Hf (10-10) (P63/mmc) on top of ZnS (111)A (F-43m) by ML-r2SCAN+rVV10 with HSE06 band edges (remark: this method failed a lab check) => electron barrier height 1.18 eV
Ca2AcSi6 (I-4m2) by ML-r2SCAN+rVV10 => enthalpy of formation -0.48 eV per atom
NbN (100)–ML α-In2Se3 (tetrahedral In down) interface by ML-r2SCAN+rVV10 with HSE06 band edges (remark: this method failed a lab check) => electron barrier height 0.00 eV
TlAuBr3 (P31c) by ML-r2SCAN+rVV10 => electron effective mass 0.76 m0
NaInP2Se6 (P-31c), H at an interstitial site (H_i) by ML-HSE (remark: further charges may be stable) => (1+/0) level relative to the valence band maximum 1.38 eV
Cu2SiS3 (Cc), antisite S on the Si sublattice (S_Si) by ML-r2SCAN+rVV10 with HSE06 band edges (remark: further charges may be stable) => (0/1-) level relative to the valence band maximum 0.83 eV
NaIrHg (F-43m) by ML-r²SCAN => incompressibility 73 GPa
(001) double perovskite Ca2CrSbO6 surface, from the bulk band edges by ML-HSE => VBM depth below vacuum 5.16 eV
PbZnVO4(OH) (P212121), neutral Zn vacancy, Zn-rich by ML-r2SCAN+U => formation enthalpy 5.52 eV
Pt2SnGe2 (P63/mmc) by ML-r²SCAN => rigidity modulus 38.2 GPa
Pt (111) coating on α-cristobalite-structured SiO2 (001) by ML-r2SCAN+rVV10 with HSE06 band edges => electron barrier height 4.06 eV
CaRuGa4 (Pmma) by ML-r²SCAN => Drude plasma energy ħΩ_p 3.89 eV